1. Ba3SrO4 (space group Cmmm), neutral Ba vacancy, Ba-rich: ML-r2SCAN energy of formation 6.72 eV
2. a-HfO₂-TiO₂-ZrO₂-La₂O₃ (molar ratio 61.2:19.4:17.3:2): ML-r²SCAN+rVV10 (remark: a learned potential made the glass) gravimetric density 7.71 g cm⁻³
3. orthorhombic AsBaCsS₄ (space group Pca2₁), (110) surface plane: ML-r2SCAN surface energy γ 0.24 J m⁻²
4. orthorhombic MnS₂Sr (space group Cmcm): ML-r2SCAN effective hole mass 2.16 m₀
5. trigonal C₃Nb₂Ti (space group P-3m1): ML-r2SCAN B0 297 GPa
6. rhombohedral ISbTe (space group R3m): ML-HSE06+D3 ε∞ 12.4
7. monoclinic La₂O₃ (space group C2/m): ML-r2SCAN B0 118 GPa
8. amorphous GeO₂/TeO₂-doped HfO₂ (4 mol% GeO₂ and 4 mol% TeO₂): ML-r²SCAN+rVV10 (remark: a learned potential made the glass) elastic modulus 142 GPa
9. cubic Po₂Ti (space group Fd-3m), (100) surface plane: an ML model of the study of adsorption in HSE06+D4 (starting from r²SCAN's structures) CO adsorption energy (HSE06+D4) -0.77 eV
10. Pm-3m KMgF₃(100)/P-42₁m BaS₃(001): ML-r²SCAN+rVV10 with HSE06 band edges valence band lineup (film measured from the substrate) -2.88 eV
11. monoclinic AlSe₆Ta₂ (space group C2/m): ML-HSE06 predicted electronic band gap 0.00 eV
12. hexagonal GeSn₃Th₅ (space group P6₃/mcm), (10-10) surface plane: ML-r2SCAN energy of adsorption of NH₃ (r²SCAN meta-GGA) -1.01 eV
13. β-AlₓIn₁₋ₓGaO₃ (x = 0.5)–β-(AlₓGa₁₋ₓ)₂O₃ (x = 0.25) heterointerface on β-Ga₂O₃(−201): an ML model of a dielectric-dependent hybrid + spin-orbit coupling (remark: this method failed a lab check) valence band lineup (first layer measured from the second layer) 0.42 eV
14. F-43m BP(100)/Pm-3m BaSnO₃(100): ML-r²SCAN+rVV10 with HSE06 band edges valence band lineup (film measured from the substrate) 2.58 eV
15. amorphous Zn56Ga20In19Zr5 oxide: ML-r²SCAN+rVV10 (remark: a learned potential made the glass) elastic modulus 100 GPa
16. I4/mmm TiAl₃(101)/F-43m GaAs(111)B stack: ML-r²SCAN+rVV10 with HSE06 band edges (remark: this method failed a lab check) n-SBH 0.86 eV